Estimated by a model fitted to DFT

According to surrogate HSE06, P on O's site next to interstitial K in polar orthorhombic HfO2 has a pair binding energy for a Fermi level at the host's own trapped hole's level of -2.58 eV.

According to ML-HSE06, one La atom in place of a host Ga atom next to a single Zn atom replacing Ga in wurtzite GaN has a binding energy (positive if they attract) (La_Ga(0) + Zn_Ga(0) → La_Ga–Zn_Ga(0)) of 0.56 eV.